A fitted model's guesses (not first-principles results)

Crystal	Method	Remark	Unrelaxed work of adhesion [J/m²]
crystalline CuBe/amorphous zirconia interface	ML-DFT (r2SCAN)	a learned potential made the glass	2.51
Mo₃Ru/amorphous zirconia interface	ML-DFT (r2SCAN)	a learned potential made the glass	2.91
Ta₃Fe/amorphous alumina interface	ML-DFT (r2SCAN)	a learned potential made the glass	3.01
Ru₃Mg/amorphous zirconia interface, with 7 interfacial O atoms per nm²	ML-DFT (r2SCAN)	a learned potential made the glass	3.56
V₃Ni/amorphous alumina interface	ML-DFT (r2SCAN)	a learned potential made the glass	2.55
IrPt/amorphous zirconia interface	ML-DFT (r2SCAN)	a learned potential made the glass	1.64
Ir3Mo on amorphous HfO2	ML-DFT (r2SCAN)	a learned potential made the glass	2.35
Fe₃Y/amorphous silica interface	ML-DFT (r2SCAN)	a learned potential made the glass	2.39
largely disordered BeNb/amorphous hafnium oxide interface, with 4.5 interfacial O atoms per nm²	ML-DFT (r2SCAN)	a learned potential made the glass	3.27
Mg₃Zr/amorphous alumina interface	ML-DFT (r2SCAN)	a learned potential made the glass	1.62
crystalline Mo₃NbC₄/amorphous hafnium oxide interface, with 7 interfacial O atoms per nm²	ML-DFT (r2SCAN)	a learned potential made the glass	2.62
crystalline osmium/amorphous hafnium silicate interface	ML-DFT (r2SCAN)	a learned potential made the glass	0.84
crystalline iron mononitride/amorphous zirconia interface	ML-DFT (r2SCAN)	a learned potential made the glass	1.96
crystalline ScZrN₂/amorphous hafnium oxide interface	ML-DFT (r2SCAN)	a learned potential made the glass	2.14
largely disordered AlZr on amorphous ZrO2 with 4.5 O/nm² between them	ML-DFT (r2SCAN)	a learned potential made the glass	3.45
Pt₃Sb/amorphous hafnium oxide interface, with 4.5 interfacial O atoms per nm²	ML-DFT (r2SCAN)	a learned potential made the glass	2.23